{"formula": "InP/In0.125Al0.6875Ga0.1875As0.625Sb0.375 interface, coherently strained to (001)-oriented InP", "xc": "ML-HSE06 + spin-orbit coupling", "remark": "this method failed a lab check", "CBM of In0.125Al0.6875Ga0.1875As0.625Sb0.375 relative to InP [eV]": 0.68}